## SrGaTeO₆ [P-31c, No. 163]
ML-r2SCAN meta-GGA results
Poisson's ratio: 0.337

## La₂AuSb₂ [I4/mmm, No. 139]
ML-r2SCAN meta-GGA results
Poisson's ratio: 0.312

## Ca₂Co₅Re₇B₇ [Pmmn, No. 59]
ML-r2SCAN meta-GGA results
Poisson's ratio: 0.273

## BaSiB₂S₆ [P1, No. 1]
ML-r2SCAN meta-GGA results
Poisson's ratio: 0.245

## Tm₂Be₇Si₅Ni₁₀ [Cmcm, No. 63]
ML-r2SCAN meta-GGA results
Poisson's ratio: 0.248

## La₆Co₂Fe [P-31m, No. 162]
ML-r2SCAN+rVV10 results
Poisson's ratio: 0.356

## Sr₂MnCuSi₂Ge₂ [I-4m2, No. 119]
ML-r2SCAN meta-GGA results
Poisson's ratio: 0.214

## Sc₆SiAs₂S₃ [C2/m, No. 12]
ML-r2SCAN meta-GGA results
Poisson's ratio: 0.221

## Co5S4 [I-42m]
ML-r2SCAN meta-GGA results
Poisson's ratio: 0.246

## NiPtAs₄ [P4/mmm, No. 123]
ML-r2SCAN meta-GGA results
Poisson's ratio: 0.307

## Ca₂NiCuSb₂ [P-6m2, No. 187]
ML-r2SCAN+rVV10 results
Poisson's ratio: 0.279

## AlPTeS₃ [P1, No. 1]
ML-r2SCAN meta-GGA results
Poisson's ratio: 0.228